ML-HSE06+D3 predicts that SrYO2I (I4mm) has a predicted E_gap of 4.6 eV.

ML-HSE06 gives AuBTe₂ (C2/m, No. 12) a predicted E_gap of 0.2 eV.